Cr8Al8Hf15 [P4/mmm] | ML-r²SCAN | interband ε2 (2 eV) 24.9
Pr4K5Si4O16F [I-4] | ML-r2SCAN shifted to the HSE06 gap | onset of direct absorption at 1 per μm 6.79 eV
Bi6Al3La2Ba [Immm] | ML-r2SCAN+rVV10 | interband ε2 (5 eV) 7.08
ZrAgF5 [P21/c] | ML-r2SCAN shifted to the HSE06 gap | onset of direct absorption at 1 per μm 5.39 eV
TaON [Ima2] | ML-r2SCAN shifted to the HSE06 gap | Abbe number 12.6
C18H15ClO4 [P21] | ML-r2SCAN+rVV10 and HSE06 | reflectance below the gap 0.0657
InMoTa2 [P4/mmm] | ML-r²SCAN | interband ε2 (2 eV) 26.6
GaIn2Ag [R3m] | ML-r²SCAN | interband ε2 (3 eV) 7.36